# Properties predicted by machine learning for known or invented materials

| Crystal | Space group | System | Functional | Remark | Result |
|---|---|---|---|---|---|
| CrSeS | Pnma, orthorhombic | - | ML-hybrid DFT (HSE06) | - | estimated band gap 0.00 eV |
| Al0.0625Ga0.9375As0.5625Sb0.4375/In0.1875Al0.8125As0.8125Sb0.1875 heterojunction, (001) orientation, at the in-plane lattice constant of In0.625Al0.375As | - | - | ML-HSE06 with spin–orbit coupling | this method failed a lab check | valence-band edge of Al0.0625Ga0.9375As0.5625Sb0.4375 above that of In0.1875Al0.8125As0.8125Sb0.1875 0.53 eV |
| NaNiCoVO6 | C2, monoclinic | - | ML-r2SCAN+U | - | bulk modulus B0 76 GPa |
| K7GaInP | C2/m, monoclinic | - | ML-DFT (r2SCAN) | - | E_form -0.22 eV atom⁻¹ |
| CaZn | Pm-3m, cubic | Ca vacancy migration, path: the easiest | ML-r2SCAN on a learned potential's paths | - | migration energy ΔEm 0.50 eV |
| Fr2H2Se | C2/c, monoclinic | one selenium and one francium atom with their lattice sites swapped, charge: 0 | ML-r2SCAN+rVV10 | - | antisite pair formation energy (nearby sites) 4.18 eV |
| amorphous In-Zn-Sn-Ta-O (cation ratio In:Zn:Sn:Ta = 42:26:17:15) | - | - | ML-DFT (r2SCAN) | a learned potential made the glass | static k value 16.7 |
| amorphous bismuth-germanium (91 at.% Bi and 9 at.% Ge) | - | - | ML-r2SCAN with HSE06's shift | a learned potential made the glass; this method failed a lab check | estimated Eg (Tauc) 0.76 eV |
| amorphous In-Mg-Ga-O (cation ratio In:Mg:Ga = 70:15:15) | - | - | ML-r2SCAN+rVV10 | a learned potential made the glass | Young's modulus E 112 GPa |
| BaTiGa3Se7 | Pccn, orthorhombic | - | ML-r2SCANh | without LO-TO splitting | top zone-centre optical mode 314 1/cm |
| amorphous Hf32.6La4.7Al1.6O34.9N26.3 | - | - | ML-r2SCAN with HSE06's shift | a learned potential made the glass; this method failed a lab check | estimated Eg (Tauc) 3.38 eV |
| CsK7Ge4Br16 | Fdd2, orthorhombic | - | ML-r2SCAN+rVV10 | - | hole effective mass mh* 2.62 m_0 |
| AgAl(SeO3)2 | Pna21, orthorhombic | substitutional Zn impurity at the Al site (Zn_Al), at the chemical potential limit most favorable to the defect | ML-r2SCAN with HSE06 band edges | further charges may be stable | energy of defect formation with the Fermi level at the gap centre -0.23 eV |
| ErSnBi2 | Pnma, orthorhombic | - | ML-DFT (r2SCAN) | - | E_form -0.42 eV atom⁻¹ |
| amorphous germanium-antimony (55 at.% Ge and 45 at.% Sb) | - | - | ML-r2SCAN+D3 | a learned potential made the glass | per-atom formation energy -0.02 eV atom⁻¹ |
| GaAs0.4375Sb0.5625/InAs0.4375P0.5625 heterojunction, (001) orientation, at the in-plane lattice constant of InP | - | - | ML-HSE06 with spin–orbit coupling | this method failed a lab check | conduction-band edge of InAs0.4375P0.5625 above that of GaAs0.4375Sb0.5625 -0.39 eV |
| cubic pyrochlore thulium pyrogermanate(111) surface | - | - | ML-DFT (r2SCAN) | 4f levels left out | IP 6.42 eV |
| ScAlTlBiSe6 | P-1, triclinic | - | ML-hybrid DFT (HSE06) | - | estimated band gap 1.54 eV |
| Y4MgTi3O12 | I-4, tetragonal | - | ML-r2SCAN+U and HSE06 | - | optical dielectric constant 4.49 |
| RuIr3O8(001) surface | Immm, orthorhombic | - | ML-DFT (r2SCAN) | - | adsorption energy of CO calculated with the r²SCAN functional -2.15 eV |
| Co7P16Rh | P213, cubic | - | ML-DFT (r2SCAN) | - | shear modulus 132 GPa |
| Fm-3m Ni(111) on Cmce BaB2Se6(001) | - | - | ML-r2SCAN+rVV10 with HSE06 band edges | this method failed a lab check | n-type barrier height 1.33 eV |
| amorphous germanium-silicon-tellurium-sulfur (27 at.% Ge, 36 at.% Si, 22 at.% Te and 15 at.% S) | - | - | ML-r2SCAN+D3 | a learned potential made the glass | per-atom formation energy -0.05 eV atom⁻¹ |
| F-43m GaP(111)B on Pmn21 Cu3AsS4(010) | - | - | ML-r2SCAN+rVV10 with HSE06 band edges | - | valence-band edge of GaP above that of Cu3AsS4 -0.10 eV |